Machine-learning estimates, not calculations

estimated HSE06 predicts that interstitial Li next to interstitial N in monoclinic HfO2 (space group P21/c) has a complex binding energy for Liᵢ• + Nᵢ′ → (Liᵢ-Nᵢ)× (energy cost of separating the pair) of 0.64 eV.
ML-r2SCAN predicts that Ni migration by the vacancy mechanism in In2O3 (space group Ia-3) (bixbyite, on In's site, paired with a vacancy of In, charge -2) has a migration barrier of 2.14 eV.
ML-predicted HSE06 predicts that the lithium-manganese pair (Liᵢ–Mnᵢ) in magnesium oxide (MgO) (remark: shallow levels aren't counted) has a trap level Et − Ev (4+/3+) of 1.35 eV.
ML-predicted HSE06 gives the zinc-chlorine pair (Zn_Si–Clᵢ) in silicon (Si) a complex binding energy for Zn_Si′ + Clᵢ• → (Zn_Si-Clᵢ)× (energy cost of separating the pair) of 1.36 eV.
ML-estimated HSE06 gives the bromine-zirconium pair (Br_O–Zr_Be) in wurtzite beryllium oxide (space group No. 186) (remark: shallow levels aren't counted) a trap level Et − Ev (3+/+) of 5.06 eV.
ML-estimated HSE06 gives C on F's site next to Mg on Ca's site in CaF2 (space group Fm-3m) a complex binding energy for C_F′ + Mg_Ca× → (C_F-Mg_Ca)′ (energy cost of separating the pair) of 0.68 eV.
estimated r2SCAN predicts that F migration by the vacancy mechanism in ZnTe (space group F-43m) (zinc-blende, on Te's site, paired with a vacancy of Te, charge +1) has a migration barrier of 1.93 eV.
estimated HSE06 gives interstitial vanadium diffusion in zircon-type hafnium silicate (q=+3) a migration barrier of 0.74 eV.
estimated HSE06 gives the fluorine-nitrogen pair (F_O–N_O) in zinc oxide (ZnO) a complex binding energy for F_O• + N_O••• → (F_O-N_O)•••• (energy cost of separating the pair) of -1.25 eV.
estimated HSE06 predicts that the arsenic-magnesium pair (As_O–Mg_Ga) in beta-gallium(III) oxide has a complex binding energy for neutral pair from neutral constituents (energy cost of separating the pair) of 1.94 eV.
estimated r2SCAN predicts that Taᵢ migration in gallium arsenide (GaAs) (q=+3) has a migration barrier of 1.65 eV.
surrogate HSE06 predicts that a substitutional strontium impurity at the tin site paired with vanadium at an interstitial site in rutile tin dioxide (space group No. 136) has a complex binding energy for Sr_Sn′′ + vanadiumᵢ••• → (Sr_Sn-vanadiumᵢ)• (energy cost of separating the pair) of 3.17 eV.
ML-predicted HSE06 predicts that the vacancy-manganese pair (V_Ti–Mnᵢ) in tetragonal STO (space group No. 140) (remark: shallow levels aren't counted) has a trap level Et − Ev (2+/0) of 1.02 eV.
estimated HSE06 gives the selenium-sulfur pair (Se_S–Sᵢ) in 2H-molybdenum disulphide (space group No. 194) a complex binding energy for Se_S× + Sᵢ′′ → (Se_S-Sᵢ)′′ (energy cost of separating the pair) of 0.04 eV.
ML-estimated r2SCAN gives Agᵢ migration in rhombohedral lithium tantalate (q=0) a migration barrier of 1.2 eV.
surrogate r2SCAN gives vacancy-assisted diffusion of substitutional manganese on silicon sites in 3C-silicon carbide (q=0) a migration barrier of 4.81 eV.
surrogate HSE06 gives the cobalt-oxygen pair (Coᵢ–Oᵢ) in baddeleyite (zirconium dioxide) a complex binding energy for Coᵢ× + Oᵢ′′ → (Coᵢ-Oᵢ)′′ (energy cost of separating the pair) of 0.33 eV.
ML-HSE06 gives the fluorine-iron pair (F_O–Feᵢ) in α-quartz germania a complex binding energy for neutral pair from neutral constituents (energy cost of separating the pair) of 1.8 eV.
ML-HSE06 predicts that a zirconium-vacancy complex (Zr_C–V_C) in carbon (C) (space group No. 227) (remark: shallow levels aren't counted) has a trap depth Ec − Et (0/-) of 3.19 eV.
ML-predicted HSE06 predicts that the beryllium-sodium pair (Be_Si–Na_Si) in α-quartz silica has a complex binding energy for Be_Si′′ + Na_Si′′′ → (Be_Si-Na_Si)′′′′′ (energy cost of separating the pair) of -2.91 eV.
ML-estimated HSE06 gives K on Al's site next to K on Al's site in wurtzite AlN (space group P63mc) (remark: shallow levels aren't counted) a trap level Et − Ev (2-/3-) of 2.64 eV.
ML-predicted HSE06 gives the beryllium-lithium pair (Be_In–Liᵢ) in indium phosphide (InP) a complex binding energy for neutral pair from neutral constituents (energy cost of separating the pair) of 1.76 eV.
ML-HSE06 gives the hydrogen-lithium pair (Hᵢ–Liᵢ) in gallium nitride (GaN) (remark: shallow levels aren't counted) a trap level Et − Ev (2+/0) of 2.21 eV.
surrogate HSE06 gives Ti on Zn's site next to interstitial H in zinc-blende ZnSe (space group F-43m) a complex binding energy for neutral pair from neutral constituents (energy cost of separating the pair) of 1.33 eV.